Within ML-r²SCAN+rVV10, C10H14B2CdBr4P2O4 [P-1] is found to have an electron effective mass mn* (density of states) of 6 mₑ.